Estimates, from a fitted model

# ML-estimated hardness [GPa]; ML-estimated thermal conductivity [W m⁻¹ K⁻¹]
Si8Mo11 is 12.1 15.2
GeSi2 is 9.3 75
LaV3Se9 is 2.69 0.89
YNi4Au is 5.1 22.7
YP3 is 6.5 3.84
monoclinic K5Sb3Si (P2_1/c, no. 14) is 1.33 0.96
Ti0.1Cr0.9Si is 12.4 5.4
V3P2 is 10.3 8.3
Li3Re2SnAu9 is 3.24 14.2
HfLaNi is 3.66 4.59
Ag4C is 1.99 27.2
MoP2S7 is 2.27 4.23
O1.926Y0.28Zr0.72 is 10.7 2.68
YAgTeS is 1.95 0.91
HfPt5Sn2 is 4.31 9.0
Gd2Bi3Zn6 is 1.93 1.74